Machine-learning estimates for possibly hypothetical materials (not calculations):

formula	space group	functional	electronic permittivity
barium lutetium oxide BaLu2O4	Fd-3m	ML-r2SCAN meta-GGA	3.79